Estimated by a model fitted to DFT

Nb3Si2(110) [P4/mbm] on Sr2Ge(100) [Pnma]
functional: ML-r2SCAN+rVV10
remark: this method failed a lab check: work of separation
work of separation: 1.79 J/m²

Pm-3m LuPd(110) on P6222 NbGe2(0001)
functional: ML-r2SCAN+rVV10
work of separation: 2.79 J/m²

LaCuO3(10-14) [R-3c] on BaBiO3(111) [C2/m]
functional: ML-r2SCAN+rVV10
remark: this method failed a lab check: work of separation
work of separation: 1.16 J/m²

BaCu2Se2(101) [Pnma] on InSe(0001) [P63/mmc]
functional: ML-r2SCAN+rVV10
work of separation: 0.27 J/m²